{"formula": "amorphous P72Hf17Si11 oxynitride with 6% N", "xc": "ML-r2SCAN with HSE06's shift", "remark": "a learned potential made the glass; this method failed a lab check", "predicted Tauc band gap [eV]": 6.18}